Estimates for ideal, clean interfaces

ML-estimated r2SCAN+rVV10 run on Ru(10-10) [P6_3/mmc]/ScPd3(100) [Pm-3m] interface finished: work of interfacial separation = 4.4 J/m²
ML-estimated r2SCAN+rVV10 run on W(111) [Im-3m]/Ba3SnO(111) [Pm-3m] interface finished: work of interfacial separation = 2.3 J/m²
ML-estimated r2SCAN+rVV10 run on TiO2-terminated cubic perovskite-type BaTiO3(001) covered by Li(110) (remark: this method failed a lab check: a work of adhesion's change between two substrates) finished: work of separation (WoS) = 2.2 J/m²
ML-estimated r2SCAN+rVV10 run on anti-anatase-type Mo2N(100) covered by Zn(0001) (remark: this method has passed no lab check, and failed one on pairs that react) finished: work of separation (WoS) = 2.4 J/m²
ML-estimated r2SCAN+rVV10 run on YH2(110) [Fm-3m]/HfSiO4(101) [I4_1/amd] interface (remark: this method failed a lab check: work of separation) finished: work of interfacial separation = 2.1 J/m²
ML-estimated r2SCAN+rVV10 run on P63/mcm Ti5Si3(0001) on P63/mmc Li3As(10-10) (remark: this method failed a lab check: work of separation) finished: work of interfacial separation = 1.6 J/m²
ML-estimated r2SCAN+rVV10 run on GaN(111)B [F-43m]/BP(111)A [F-43m] interface finished: work of interfacial separation = 5 J/m²
ML-estimated r2SCAN+rVV10 run on Fm-3m Yb(100) on F-43m GaSb(110) (remark: this method failed a lab check: work of separation) finished: work of interfacial separation = 1.7 J/m²
ML-estimated r2SCAN+rVV10 run on Fd-3m HfMo2(100) on P4/mmm TiAl(001) finished: work of interfacial separation = 4.7 J/m²
ML-estimated r2SCAN+rVV10 run on ZrPtGe(001) [Pnma]/TiRe(111) [Pm-3m] interface finished: work of interfacial separation = 4.7 J/m²
ML-estimated r2SCAN+rVV10 run on YB12(111) [Fm-3m]/Ba3Nb2O8(0001) [R-3m] interface (remark: this method failed a lab check: work of separation) finished: work of interfacial separation = 0.4 J/m²
ML-estimated r2SCAN+rVV10 run on Ti5Te4(110) [I4/m]/TiAl3(112) [I4/mmm] interface finished: work of interfacial separation = 1.4 J/m²
ML-estimated r2SCAN+rVV10 run on Pt2B(0001) [P6_3/mmc]/GaAs(111)A [F-43m] interface (remark: this method failed a lab check: work of separation) finished: work of interfacial separation = 2.1 J/m²
ML-estimated r2SCAN+rVV10 run on Sr(0001) [P6_3/mmc]/Bi2O2Se(103) [I4/mmm] interface (remark: this method failed a lab check: work of separation) finished: work of interfacial separation = 1.8 J/m²
ML-estimated r2SCAN+rVV10 run on Rh2P(110) [Fm-3m]/YGe3(021) [Cmcm] interface finished: work of interfacial separation = 2.7 J/m²
ML-estimated r2SCAN+rVV10 run on WSe2(0001) [P6_3/mmc]/BaMg2As2(0001) [P-3m1] interface finished: work of interfacial separation = 0.4 J/m²
ML-estimated r2SCAN+rVV10 run on ZrSiS(001) [P4/nmm]/Cu(110) [Fm-3m] interface finished: work of interfacial separation = 1.5 J/m²
ML-estimated r2SCAN+rVV10 run on OsAl2(001) [I4/mmm]/BaBr2(100) [Pnma] interface finished: work of interfacial separation = 0.5 J/m²
ML-estimated r2SCAN+rVV10 run on Fm-3m TbN(100) on R-3m NaErS2(10-14) finished: work of interfacial separation = 1 J/m²
ML-estimated r2SCAN+rVV10 run on rhenium trioxide-type ReO3(110) covered by Tl(0001) (remark: this method has passed no lab check, and failed one on pairs that react) finished: work of separation (WoS) = 0.7 J/m²
ML-estimated r2SCAN+rVV10 run on TiAl(110) [P4/mmm]/Sr2PdO3(001) [Immm] interface (remark: this method failed a lab check: work of separation) finished: work of interfacial separation = 1.7 J/m²
ML-estimated r2SCAN+rVV10 run on ThTe(110) [Pm-3m]/Si(110) [Fd-3m] interface (remark: this method failed a lab check: work of separation) finished: work of interfacial separation = 2.3 J/m²
ML-estimated r2SCAN+rVV10 run on fluorite-type CoSi2(110) covered by Cr(110) (remark: this method has passed no lab check, and failed one on pairs that react) finished: work of separation (WoS) = 4.1 J/m²
ML-estimated r2SCAN+rVV10 run on SiO2(0001) (quartz type) covered by TiAl(101) (remark: this method failed a lab check: a work of adhesion's change between two substrates) finished: work of separation (WoS) = 0.3 J/m²
ML-estimated r2SCAN+rVV10 run on molybdenum disilicide-type MoSi2(101) covered by RuAl(110) (remark: this method has passed no lab check, and failed one on pairs that react) finished: work of separation (WoS) = 4 J/m²
ML-estimated r2SCAN+rVV10 run on Dy(10-10) [P6_3/mmc]/Sr2ZnN2(001) [I4/mmm] interface (remark: this method failed a lab check: work of separation) finished: work of interfacial separation = 1.7 J/m²
ML-estimated r2SCAN+rVV10 run on TiRu(100) [Pm-3m]/TaGe2(0001) [P6_222] interface finished: work of interfacial separation = 4.5 J/m²
ML-estimated r2SCAN+rVV10 run on Fm-3m NbN(100) on Cmcm SrSn(010) finished: work of interfacial separation = 0.9 J/m²
ML-estimated r2SCAN+rVV10 run on Ni(001) on V-ended V3Si(001) (A15 structure) (remark: this method has passed no lab check, and failed one on pairs that react) finished: work of separation (WoS) = 5 J/m²
ML-estimated r2SCAN+rVV10 run on Pm-3m YMg(100) on Pnma ZrPtGe(001) finished: work of interfacial separation = 4 J/m²
ML-estimated r2SCAN+rVV10 run on Ni3Si(100) [Pm-3m]/MgAg(110) [Pm-3m] interface finished: work of interfacial separation = 3.2 J/m²
ML-estimated r2SCAN+rVV10 run on Pm-3m VRh3(111) on P4/mmm CuAu(110) finished: work of interfacial separation = 3.6 J/m²